# Surrogate-model predictions for materials that may not exist (not first-principles results)

With ML-r²SCAN, we obtain for a-Si-Mg-O-N (cation ratio Si:Mg = 60:40, N/(N+O) = 0.5) (remark: a learned potential made the glass) a static dielectric constant of 8.8.

Calculations on amorphous In66Sn19Mo15 oxide with ML-r²SCAN (remark: a learned potential made the glass) yield a static dielectric constant of 16.7.

Calculations on a-Zn0.32In0.29Sn0.26Ge0.13Ox with ML-r²SCAN (remark: a learned potential made the glass) yield a static dielectric constant of 14.3.

With ML-r²SCAN, we obtain for a-Si–Se–S (27 at.% Si, 15 at.% Se and 58 at.% S) (remark: a learned potential made the glass) a static dielectric constant of 4.77.

With ML-r²SCAN, we obtain for amorphous Sn64In23Ga7Zn6 oxide (remark: a learned potential made the glass) a static dielectric constant of 14.9.

Calculations on a-Zr0.36Hf0.36Al0.16Si0.12Ox with ML-r²SCAN (remark: a learned potential made the glass) yield a static dielectric constant of 16.6.

With ML-r²SCAN, we obtain for amorphous Al82La11W7 oxide (remark: a learned potential made the glass) a static dielectric constant of 10.8.

With ML-r²SCAN, we obtain for amorphous zinc indium tin oxide (Zn0.68In0.2Sn0.12O1.22) (remark: a learned potential made the glass) a static dielectric constant of 14.1.

With ML-r²SCAN, we obtain for amorphous Hf63Al22Zr15 oxide (remark: a learned potential made the glass) a static dielectric constant of 17.8.

Calculations on amorphous Ti75In25 oxide with ML-r²SCAN (remark: a learned potential made the glass) yield a static dielectric constant of 27.3.

With ML-r²SCAN, we obtain for a-TiSrOx (Ti:Sr = 76:24) (remark: a learned potential made the glass) a static dielectric constant of 24.0.

With ML-r²SCAN, we obtain for amorphous Ga41Zn37In22 oxide (remark: a learned potential made the glass) a static dielectric constant of 13.1.